Machine-learning estimates, not calculations

P-3m1 SrMg2As2(0001) on Cmcm BaZnOS(010) | ML-predicted r2SCAN+rVV10 | work of separation 0.54 J/m2